crystal; space group; system; functional; remark; result
Na2Ba2(SO4)3; P213; -; ML-HSE06 hybrid DFT; -; estimated bandgap 7.33 eV
Ho3GeSi4; P-62c, no. 190; -; ML-r2SCAN meta-GGA; 4f levels left out; estimated bandgap 0.00 eV
CrCu3 (102) surface; Pmmn, no. 59; -; ML-r2SCAN meta-GGA; -; NH3 adsorption energy (r2SCAN) -0.95 eV
amorphous Ge29S57Te14; -; -; ML-HSE06 hybrid DFT; a learned potential made the glass; estimated Eg (without band tails) 2.46 eV
crystalline Nb3HfN4/a-HfSiO4, with 7 interfacial O atoms per nm²; -; -; ML-r2SCAN meta-GGA; a learned potential made the glass; unrelaxed work of separation 2.89 J/m^2
amorphous Si46Ca39Al15 oxide; -; -; ML-r²SCAN+rVV10; a learned potential made the glass; material density 2.76 g/cc
YCu2Ge2; I4/mmm, no. 139; -; ML-r2SCAN meta-GGA; -; direction-averaged coefficient of linear thermal expansion (CLTE) at 300 K 13.7 ppm/K
Ru2B3/SiGe(110) interface; -; -; ML-r²SCAN with HSE06 band edges; this method failed a lab check; Schottky barrier height for electrons 0.64 eV
caesium aluminate (CsAlO2); Fd-3m, no. 227; -; ML-DD-r²SCANH with spin-orbit coupling; -; estimated bandgap 7.86 eV
MgFe17Hg4B4; P4/m, no. 83; -; ML-r2SCAN meta-GGA; -; estimated bandgap 0.00 eV
HgZr2F10; C2/c; F vacancy; ML-r²SCAN with HSE06 band edges; further charges may be stable; charge-state transition level (0/+) referenced to the VBM 4.86 eV
BaHfIr2O6; R-3; -; ML-HSE06 hybrid DFT; -; estimated bandgap 3.57 eV